{"formula": "CdS0.375Se0.625/AlAs0.125Sb0.875 heterostructure, strained to GaSb (001)", "xc": "ML-HSE06+SOC", "remark": "this method failed a lab check", "conduction band lineup (AlAs0.125Sb0.875 measured from CdS0.375Se0.625) [eV]": 1.2}
{"formula": "GaAs0.9375Sb0.0625/ZnS heterostructure, strained to ZnS0.5Se0.5 (001)", "xc": "ML-HSE06+SOC", "remark": "this method failed a lab check", "conduction band lineup (ZnS measured from GaAs0.9375Sb0.0625) [eV]": 0.2}
{"formula": "Al0.5625Ga0.4375As/In0.5Al0.0625Ga0.4375P heterostructure, strained to GaAs (001)", "xc": "ML-HSE06+SOC", "remark": "this method failed a lab check", "conduction band lineup (In0.5Al0.0625Ga0.4375P measured from Al0.5625Ga0.4375As) [eV]": -0.1}
{"formula": "In0.6875Ga0.3125As/In0.1875Al0.8125As0.5Sb0.5 heterostructure, strained to GaSb (001)", "xc": "ML-HSE06+SOC", "remark": "this method failed a lab check", "conduction band lineup (In0.1875Al0.8125As0.5Sb0.5 measured from In0.6875Ga0.3125As) [eV]": 1.2}
{"formula": "AlAs0.6875P0.3125/AlAs heterostructure, strained to AlAs (001)", "xc": "ML-HSE06+SOC", "remark": "this method failed a lab check", "conduction band lineup (AlAs measured from AlAs0.6875P0.3125) [eV]": 0.2}
{"formula": "ZnO/Al0.3125Ga0.6875N heterostructure, strained to AlN (0001)", "xc": "ML-HSE06+SOC", "remark": "this method failed a lab check", "conduction band lineup (Al0.3125Ga0.6875N measured from ZnO) [eV]": 0.8}
{"formula": "In0.9375Ga0.0625As/Zn0.875Mg0.125S0.3125Te0.6875 on InP(001)", "xc": "ML-HSE06+SOC", "remark": "this method failed a lab check", "conduction band lineup (Zn0.875Mg0.125S0.3125Te0.6875 measured from In0.9375Ga0.0625As) [eV]": 1.1}
{"formula": "InAs/In0.125Al0.875As0.4375Sb0.5625 heterostructure, strained to GaSb (110)", "xc": "ML-HSE06+SOC", "remark": "this method failed a lab check", "conduction band lineup (In0.125Al0.875As0.4375Sb0.5625 measured from InAs) [eV]": 1.3}
{"formula": "In0.625Al0.375As0.75P0.25/In0.625Al0.375As0.875P0.125 heterostructure, strained to InAs0.625P0.375 (001)", "xc": "ML-HSE06+SOC", "remark": "this method failed a lab check", "conduction band lineup (In0.625Al0.375As0.875P0.125 measured from In0.625Al0.375As0.75P0.25) [eV]": -0.1}
{"formula": "Si0.21875Ge0.78125/Ru0.28125As0.71875 heterostructure, strained to Si0.25Ge0.75 (001)", "xc": "ML-HSE06+SOC", "remark": "this method failed a lab check", "conduction band lineup (Ru0.28125As0.71875 measured from Si0.21875Ge0.78125) [eV]": -0.2}
{"formula": "Al0.1875Ga0.8125N/In0.125Al0.5Ga0.375N heterostructure, strained to GaN (0001)", "xc": "ML-HSE06+SOC", "remark": "this method failed a lab check", "conduction band lineup (In0.125Al0.5Ga0.375N measured from Al0.1875Ga0.8125N) [eV]": 0.0}
{"formula": "In0.125Al0.875As0.0625P0.9375/AlAs heterostructure, strained to GaAs (001)", "xc": "ML-HSE06+SOC", "remark": "this method failed a lab check", "conduction band lineup (AlAs measured from In0.125Al0.875As0.0625P0.9375) [eV]": 0.3}